Approximate values: calculated results with some random noise added.

If approximate HSE06 is used for strontium incorporated on the hafnium sublattice paired with strontium incorporated on the hafnium sublattice in ferroelectric orthorhombic HfO$_{2}$, the resulting binding energy of the complex (energy released on pairing) for neutral defects is 0.08 eV.
Within the approximate HSE06 approximation, the binding energy of the complex (energy released on pairing) for neutral defects for a carbon substitutional paired with an antimony substitutional in c-Si takes the value about 0.05 eV.
Using approximate HSE06, we find that the binding energy of the complex (energy released on pairing) for neutral defects for magnesium incorporated on the aluminum sublattice paired with a hydrogen interstitial in θ-Al$_{2}$O$_{3}$ is 5.4 eV.
In approximate HSE06, the binding energy of the complex (energy released on pairing) for neutral defects associated with lithium incorporated on the gallium sublattice paired with lithium incorporated on the gallium sublattice in α-GaN (remark: the host may rearrange around Li_Ga–Li_Ga(0)) is about 2.1 eV.
The binding energy of the complex (energy released on pairing) for neutral defects obtained with approximate HSE06 for fluorine incorporated on the oxygen sublattice paired with germanium incorporated on the gallium sublattice in β-Ga$_{2}$O$_{3}$ is 0.65 eV.
In approximate HSE06, the binding energy of the complex (energy released on pairing) for neutral defects associated with Cd on Ga's site next to Li on Ga's site in wurtzite GaN (P63mc) (remark: the host may rearrange around Cd_Ga–Li_Ga(0)) is about 1.22 eV.
For interstitial C next to interstitial N in diamond cubic Si (Fd-3m), the binding energy of the complex (energy released on pairing) for neutral defects at the approximate HSE06 level of theory is about 3.07 eV.
We consider Mg on B's site next to interstitial H in h-BN (P63/mmc), for which the approximate HSE06 binding energy of the complex (energy released on pairing) for neutral defects is about 5.19 eV.
Next is O on P's site next to a vacancy of Ga in zinc-blende GaP (F-43m) (remark: v_Ga can rearrange into a lower defect), where approximate HSE06 puts the binding energy of the complex (energy released on pairing) for neutral defects at 3.0 eV.
We report the approximate HSE06 binding energy of the complex (energy released on pairing) for neutral defects for O on As's site next to a vacancy of Ga in zinc-blende GaAs (F-43m) (remark: v_Ga can rearrange into a lower defect) as 2.1 eV.
Applied to nitrogen incorporated on the sulfur sublattice paired with nitrogen incorporated on the sulfur sublattice in 2H-WS$_{2}$, approximate HSE06 gives the binding energy of the complex (energy released on pairing) for neutral defects as about 0.18 eV.
The short answer is that the approximate HSE06 binding energy of the complex (energy released on pairing) for neutral defects for gallium incorporated on the hafnium sublattice paired with yttrium incorporated on the zirconium sublattice in ordered Hf$_{0.5}$Zr$_{0.5}$O$_{2}$ (Pc, an ordered alloy) is 1.45 eV.
With the approximate HSE06 functional, the binding energy of the complex (energy released on pairing) for neutral defects for gallium incorporated on the silicon sublattice paired with nitrogen incorporated on the oxygen sublattice in α-quartz SiO$_{2}$ works out to 2.66 eV.
In this work, the binding energy of the complex (energy released on pairing) for neutral defects for a vacancy of Mo next to interstitial H in 2H-MoS2 (P63/mmc) at the approximate HSE06 level is about 2.30 eV.
The approximate HSE06 result for the binding energy of the complex (energy released on pairing) for neutral defects of a boron-vacancy complex in alpha-Ge is about -0.15 eV.
Modelling carbon incorporated on the aluminum sublattice paired with chlorine incorporated on the oxygen sublattice in alpha-Al$_{2}$O$_{3}$ (remark: C_Al–Cl_O can rearrange into a lower defect) with approximate HSE06, one finds that the binding energy of the complex (energy released on pairing) for neutral defects is about 5.0 eV.
Entry for silicon incorporated on the zinc sublattice paired with silicon incorporated on the zinc sublattice in wurtzite ZnO (remark: Si_Zn–Si_Zn(+4) may not be converged): approximate HSE06 binding energy of the complex (energy released on pairing) for neutral defects = -2.4 eV.
